Estimates from a network trained on simulations (not first-principles results):

Compound  Space group  Case  Theory  Remark  Result
LiGaSe2  Pna21  -  ML-r2SCAN+rVV10  -  isotope-pure κ_ph at T = 300 K, averaged over directions (BTE, r2SCAN) 8.2 W/(m K)
SnAg2Cs12Te5  Fd-3m  neutral point defect V_Cs, Cs-rich  ML-r²SCAN  -  defect formation enthalpy ΔH_f 0.90 eV
C10H16N4O2  P-1  (001) surface, from the bulk band edges  ML-r²SCAN  -  ionization potential (IP) 5.54 eV
InTlP2Se6  P21/c  -  ML-r2SCAN+rVV10  -  hole mass 1.47 mₑ
In2FeSe3S  P-1  neutral point defect V_Se, Se-rich  ML-r2SCAN+rVV10  -  defect formation enthalpy ΔH_f 2.23 eV
MgF2(100)/SrCO3(001)  -  -  ML-r2SCAN+rVV10  this method failed a lab check  ideal work of separation 0.53 J m-2
Ti3Y6C8  P-31m  -  ML-r²SCAN  -  heat of formation -0.50 eV atom⁻¹
ordered Mg0.5Hg0.5Te  P-4m2  -  ML-r²SCAN  -  isotope-pure κ_ph at T = 300 K, averaged over directions (BTE, r2SCAN) 1.34 W/(m K)
HgxZn1−xSe (x = 0.3125)/In0.4375Al0.5Ga0.0625As heterojunction on InP(110)  -  -  ML-HSE06+SOC  this method failed a lab check  band offset CBM(In0.4375Al0.5Ga0.0625As) − CBM(Hg0.3125Zn0.6875Se) 0.58 eV
RuAl(110)/TaN-terminated ε-Fe2N-structured Ta2N(11−21) stack  -  -  ML-r2SCAN+rVV10  this method failed a lab check  ideal work of separation 4.37 J m-2
TlScO3  P-1  -  ML-HSE  -  predicted bandgap energy 2.57 eV
a-AlNbO4/InGaAs2 stack  -  -  ML-r2SCAN with hybrid band edges  a learned potential made the glass; this method failed a lab check  electron injection barrier 1.97 eV